Within ML-r2SCAN meta-GGA, MgRhSb$_{3}$ (magnesium rhodium antimonide) in Cmmm is found to have a g(E$_{F}$) of 0.31 per eV per atom. HfMn$_{2}$Sn$_{2}$Bi$_{2}$Pd in Fmm2 was studied in ML-r2SCAN meta-GGA, where its speed of sound (transverse waves) equals 1.7 km s⁻¹. the Tm-Os-Co compound Tm$_{2}$Os$_{3}$Co$_{10}$ in P4/mbm was studied in ML-r2SCAN meta-GGA, where its Im ε$_{inter}$ at ħω = 2 eV equals 27. Y2Ag2TeS3 in Cm (at 300 K) was studied in ML-r2SCAN meta-GGA, where its median v$_{g}$ (heat carriers) equals 1.9 km s⁻¹. Fm-3m Al(100) on Fm-3m Co2MnAl(111) was studied in ML-r²SCAN+rVV10, where its smallest cross-interface atomic separation equals 2.3 angstrom. Within ML-r2SCAN meta-GGA, BeN$_{2}$O$_{6}$(110) surface in P4$_{2}$/mnm (from the bulk band edges) is found to have a conduction band minimum below the vacuum level of 5.6 eV. Within ML-r²SCAN shifted to the HSE06 gap, NiAu$_{2}$F$_{8}$ (nickel gold fluoride) in P2$_{1}$/c is found to have an Abbe value of 28. ScVO$_{3}$ (scandium vanadium oxide) in Pnma was studied in ML-r²SCAN+U and HSE06, where its ΣI_IR equals 5378 km/mol.